Surrogate-model predictions for known or invented materials.

With ML-hybrid DFT (HSE06), we obtain for Hf$_{\mathrm{N}}$ in HfN$_3$O$_2$PSi (P2$_1$/c) (remark: further charges may be stable) a (1-/0) acceptor level above the valence band of 3.69 eV.
With ML-DFT (r2SCAN), we obtain for Al$_6$Nb$_2$O$_{14}$Si (C2/m) (remark: without LO-TO splitting) a top zone-centre optical mode of 943 cm^-1.
With ML-hybrid DFT (HSE06), we obtain for Mo$_{\mathrm{i}}$ in MoO$_6$Y$_2$ (I4$_1$/acd) (remark: further charges may be stable) a (0/1+) donor level above the valence band of 2.96 eV.
Calculations on the Cd$_{0.9375}$Hg$_{0.0625}$S/Hg$_{0.5}$Zn$_{0.5}$S$_{0.9375}$Se$_{0.0625}$ heterojunction, (001) orientation, at the in-plane lattice constant of In$_{0.6875}$Ga$_{0.3125}$As with ML-HSE06 + spin-orbit coupling (remark: this method failed a lab check) yield a conduction-band offset (Hg$_{0.5}$Zn$_{0.5}$S$_{0.9375}$Se$_{0.0625}$ minus Hg$_{0.0625}$Cd$_{0.9375}$S) of -0.27 eV.